Al₂In₂Sb₃As (P-43m, no. 215), Al vacancy (V_{Al}) diffusion, ion charge: 3, path: the easiest by ML-r²SCAN+rVV10 on a learned potential's paths -> Em 1.79 eV
V₅Ge (Cmmm, no. 65), vanadium vacancy (v_{V}) diffusion, path: the easiest by ML-r²SCAN on a learned potential's paths -> Em 0.71 eV
MgWO₄ (Cmmm, no. 65), O vacancy (V_{O}) diffusion, ion charge: -2, path: the easiest by ML-HSE06 on a learned potential's paths -> Em 1.13 eV
CaSi(PO₄)₂ (P-3, no. 147), Ca vacancy (V_{Ca}) diffusion, ion charge: 3, path: the easiest by ML-r²SCAN on a learned potential's paths -> Em 2.35 eV
Dy₈Y₈Sn₅Bi₅Sb₂ (P2₁/m, no. 11), Y vacancy (V_{Y}) diffusion, path: the easiest by ML-r²SCAN on a learned potential's paths -> Em 1.77 eV
Sc₂AlN₃ (Imm2, no. 44), Sc vacancy (V_{Sc}) diffusion, ion charge: 3, path: the easiest by ML-HSE06 on a learned potential's paths -> Em 2.11 eV
Sc₃PdS₂ (P-3m1, no. 164), S vacancy (V_{S}) diffusion, path: the easiest by ML-r²SCAN on a learned potential's paths -> Em 2.49 eV
Ca₂GaTaO₆ (P2₁/m, no. 11), Ca vacancy (V_{Ca}) diffusion, ion charge: 1, path: the easiest by ML-HSE06 on a learned potential's paths -> Em 2.80 eV
Y₅Nb₂O₁₂ (C2, no. 5), Y interstitial migration, ion charge: 3, path: the easiest by ML-r²SCAN+U on a learned potential's paths -> Em 2.18 eV
CaPtInN (P4/nmm, no. 129), Ca interstitial migration, path: the easiest by ML-r²SCAN on a learned potential's paths -> Em 0.83 eV
CoSnNbO₆ (P-31c, no. 163), O interstitial migration, ion charge: -2, path: the easiest by ML-HSE06 on a learned potential's paths -> Em 1.47 eV
MgTaO₃ (R-3, no. 148), Mg vacancy (V_{Mg}) diffusion, ion charge: 2, path: the easiest by ML-HSE06 on a learned potential's paths -> Em 1.46 eV
Cu3TaTeSe3 (R3m), Te migration by the interstitial mechanism, charge: 1, path: the easiest by ML-HSE06 on a learned potential's paths -> Em 0.49 eV
CaY₂O₄ (Pnma, no. 62), Ca vacancy (V_{Ca}) diffusion, ion charge: 2, path: the easiest by ML-HSE06 on a learned potential's paths -> Em 0.78 eV
BaGaO3 (P21/c), Ba migration by the vacancy mechanism, charge: 2, path: the easiest by ML-r²SCAN on a learned potential's paths -> Em 1.32 eV
ZrSc₂TiSeO (P-6m2, no. 187), O interstitial migration, path: the easiest by ML-r²SCAN on a learned potential's paths -> Em 1.76 eV
BiGeTe₃ (R-3, no. 148), Bi interstitial migration, ion charge: 1, path: the easiest by ML-r²SCAN on a learned potential's paths -> Em 0.82 eV
ZnIn₂O₄ (Pnma, no. 62), Zn vacancy (V_{Zn}) diffusion, ion charge: 2, path: the easiest by ML-r²SCAN on a learned potential's paths -> Em 0.90 eV
Au₃Al (Pm-3m, no. 221), Au interstitial migration, path: the easiest by ML-r²SCAN on a learned potential's paths -> Em 0.07 eV
Nb12N13 (P63/m), N migration by the vacancy mechanism, path: the easiest by ML-r²SCAN on a learned potential's paths -> Em 3.39 eV
GaZn (Pm-3m, no. 221), Zn interstitial migration, path: the easiest by ML-r²SCAN on a learned potential's paths -> Em 0.01 eV
Ba₃GeTe₄ (Pmm2, no. 25), Ba vacancy (V_{Ba}) diffusion, ion charge: 2, path: the easiest by ML-HSE06 on a learned potential's paths -> Em 1.11 eV
Cs₂Be₃Mo₇S₁₈ (I-43m, no. 217), S interstitial migration, path: the easiest by ML-r²SCAN+rVV10 on a learned potential's paths -> Em 0.72 eV
Y₂RhSi₃ (P6₃/mmc, no. 194), Si interstitial migration, path: the easiest by ML-r²SCAN on a learned potential's paths -> Em 1.15 eV